# Approximate values from a learned model for possibly hypothetical materials

Calculations on Al vacancy migration in orthorhombic YMgAl2 (Amm2, no. 38) (path: the easiest) with ML-r2SCAN on a learned potential's paths yield a diffusion barrier of 0.69 eV.

With ML-r2SCAN+rVV10, we obtain for the (101) surface of SnF2 (Pnma) an ionization energy of 6.25 eV.

With ML-HSE06 hybrid DFT, we obtain for triclinic C15H12N6SePbS2 (P-1, no. 2) a predicted band-gap energy of 2.89 eV.

Calculations on RaIn2Te4 (I422) with ML-r2SCAN meta-GGA yield a formation energy of -0.95 eV/atom.